Estimates, from a fitted model

# ML-estimated band gap [eV]
CoLa3B2Se2O7 = 2.08
La0.74Bi1.26S3 [C2/m] = 1.11
HfEuS3 = 1.22
InAsS4 = 2.75
CsBi3S0.15Se4.85 = 0.49
Y6Si2Se2O11 = 3.57
NdYbS3 = 1.79
As0.99Ge0.01S = 2.31
CrNa3O4F = 3.17
NaTlGe2S6 = 2.58
Sr0.01Sm1.99CuO4 = 1.71
Li2.92Na0.08Sb = 1.56
TaIn0.95Ni0.05O4 [No. 13] = 4.61
B0.2Rh0.8Br3 = 1.64
ScAl2BrO4 = 5.29
Tb0.9Sr0.1MnO3 = 1.40